Rough figures, taken from calculations and perturbed at random.

Using approximate r²SCAN with HSE06 band edges, we find that the hole barrier for the N-terminated diamond(100)–Ir₂Si interface (remark: this method failed its lab check) is about 2.01 eV.
We report the approximate r²SCAN+rVV10 with HSE06 band edges hole barrier for MgF₂(101) contacted by LaRu₂(111) (remark: this method failed a lab check: a barrier's change between two metals on one substrate) as about 7.50 eV.
Checked the approximate r²SCAN with hybrid band edges hole barrier for the interface between a-Mg₀.₉Y₀.₁O₁.₀₅ and GaN (remark: a learned potential made the glass) and got 1.8 eV.
We consider the 6H-SiC(0001)–VPt₂ interface (remark: this method failed its lab check), for which the approximate r²SCAN with HSE06 band edges hole barrier is 1.1 eV.
Based on approximate r²SCAN with HSE06 band edges, the hole barrier for the InAlAs₂(001)–PdGa interface (remark: this method failed its lab check) is estimated at 0.9 eV.
